Estimates from a network trained on simulations for real and hypothetical materials.

CuCrO2(1-102) on a RbAlF4(001) substrate | ML-r2SCAN+rVV10 with HSE06 band edges | VBO (film relative to the substrate): 2.12 eV
MgO(100) on a Cu2O(110) substrate, coincidence cell 3 | ML-r2SCAN+rVV10 with HSE06 band edges | VBO (film relative to the substrate): -2.06 eV